Estimated by a model fitted to DFT

YOF, +1 state of interstitial Pd, rhombohedral by surrogate r2SCAN -> migration barrier 1.67 eV